Estimated by a model fitted to DFT

## InGaZnO4 in P2/m, B-on-Ga substitution and a single Nb atom replacing Ga side by side, an ordered alloy
ML-HSE06 results
binding energy (positive if they attract) (Fermi level at mid-gap): 0.31 eV

## GaSb in F-43m, migration of interstitial Br, zinc-blende, charge +1
surrogate HSE06 results
migration enthalpy: 1.14 eV